Properties predicted by machine learning for possibly hypothetical materials (not calculations).

| Compound | Symmetry | Functional | Remark | r2SCAN band gap without spin-orbit coupling [eV] |
|---|---|---|---|---|
| Ac2As3H3O9 | Pnma | ML-DFT (r2SCAN) | - | 4.65 |
| B3BaCsO6 | P321 | ML-DFT (r2SCAN) | - | 4.62 |
| B5H2NaO9 | P21/c | ML-DFT (r2SCAN) | - | 6.44 |
| Br3Hg3Sb2Tl | Pbcm | ML-DFT (r2SCAN) | - | 1.23 |
| CaK2O6Os | I4/m | ML-DFT (r2SCAN) | - | 1.33 |
| ordered NaBr0.8Cl0.2 | Immm | ML-DFT (r2SCAN) | - | 5.12 |
| As2HfO8Rb2 | P-3 | ML-DFT (r2SCAN) | - | 4.92 |
| FrK2TaTe4 | I-42m | ML-DFT (r2SCAN) | - | 1.56 |
| C8H14Cl2Cu2N4Se2 | P21/c | ML-DFT (r2SCAN) | - | 1.79 |
| As2Ba6Br3Pu | P-1 | ML-DFT (r2SCAN) | - | 0.46 |
| Cs2Se3Ti | Cmcm | ML-DFT (r2SCAN) | - | 1.16 |
| Bi2Cl9CsRb2 | P-3m1 | ML-DFT (r2SCAN) | - | 3.37 |
| Ti2Ni2AlBi | I-42d | ML-DFT (r2SCAN) | - | 0.58 |
| F4KMgRb | C2 | ML-DFT (r2SCAN) | - | 7.49 |
| Li16Pa2ON8 | R-3 | ML-DFT (r2SCAN) | - | 2.81 |
| Ag2FeH8Mg2 | Pbam | ML-DFT (r2SCAN) | - | 1.72 |
| KNdS3Sr | Cmcm | ML-DFT (r2SCAN) | 4f levels left out | 2.50 |
| CdLi2O12P4 | Pnma | ML-DFT (r2SCAN) | - | 5.65 |
| Al3F12KRb2 | R-3m | ML-DFT (r2SCAN) | - | 8.03 |
| Ba3F9Ga | Pnma | ML-DFT (r2SCAN) | - | 7.03 |
| CsRb3S3Te5Ti | P21 | ML-DFT (r2SCAN) | - | 1.16 |
| CaCdCs2F6 | Fm-3m | ML-DFT (r2SCAN) | - | 6.14 |
| Cs3Ge3In7S7Se6 | C2/m | ML-DFT (r2SCAN) | - | 1.46 |
| BaK2Se8Sr3Zn3 | C2/m | ML-DFT (r2SCAN) | - | 2.29 |
| ordered Ba0.5Sr0.5Te | C2/m | ML-DFT (r2SCAN) | - | 2.01 |
| H10N8O8Si6Sr3 | P21/c | ML-DFT (r2SCAN) | - | 4.92 |
| Mg3N5PSi | Pna21 | ML-DFT (r2SCAN) | - | 4.16 |
| CN3P | P21 | ML-DFT (r2SCAN) | - | 3.88 |
| GaSiGeSb2 | R-3 | ML-DFT (r2SCAN) | - | 0.24 |
| Cs4CuRbSb2 | R-3m | ML-DFT (r2SCAN) | - | 1.20 |
| Hf6La5N20Na5Ti4 | Cmcm | ML-DFT (r2SCAN) | - | 0.65 |
| K2TiO3 | P21/c | ML-DFT (r2SCAN) | - | 4.44 |